ML-HSE06 predicts that amorphous silicon titanium oxynitride (Si0.57Ti0.43O1.455N0.364) (remark: a learned potential made the glass) has an estimated band gap E_g including band-tail states of 3.19 eV. ML-HSE06 gives amorphous Al38S35Y27 oxynitride with 23% N (remark: a learned potential made the glass) an estimated band gap E_g including band-tail states of 4.47 eV. ML-r2SCAN+D3 predicts that a-S0.75Se0.13Sb0.12 (remark: a learned potential made the glass) has an estimated E_gap (excl. tail states) of 1.76 eV. ML-r2SCAN predicts that amorphous Al50Si38La12 oxynitride with 33% N (remark: a learned potential made the glass) has an estimated band gap E_g including band-tail states of 3.19 eV. ML-r2SCAN predicts that amorphous silicon lanthanum oxynitride (Si0.72La0.28O1.697N0.108) (remark: a learned potential made the glass) has an estimated band gap E_g including band-tail states of 3.96 eV. ML-HSE06 predicts that a-Se0.51As0.29Sb0.2 (remark: a learned potential made the glass) has an estimated E_gap (excl. tail states) of 1.93 eV. ML-HSE06 predicts that amorphous silicon barium oxynitride (Si0.82Ba0.18O1.392N0.285) (remark: a learned potential made the glass) has an estimated band gap E_g including band-tail states of 4.53 eV. ML-r2SCAN+D3 predicts that amorphous As27Ga4Te36Se33 (remark: a learned potential made the glass) has an estimated E_gap (excl. tail states) of 1.19 eV. ML-HSE06 predicts that a-As0.35Sb0.26Te0.22Ge0.17 (remark: a learned potential made the glass) has an estimated E_gap (excl. tail states) of 1.30 eV. ML-r2SCAN gives amorphous Mg56Si44 oxynitride with 12% N (remark: a learned potential made the glass) an estimated band gap E_g including band-tail states of 3.51 eV. ML-r2SCAN predicts that amorphous silicon yttrium titanium aluminum oxynitride (Si0.78Y0.1Ti0.07Al0.05O1.194N0.488) (remark: a learned potential made the glass) has an estimated band gap E_g including band-tail states of 2.37 eV. ML-HSE06 predicts that amorphous lanthanum silicon scandium oxynitride (La0.68Si0.29Sc0.03O1.258N0.258) (remark: a learned potential made the glass) has an estimated band gap E_g including band-tail states of 4.17 eV.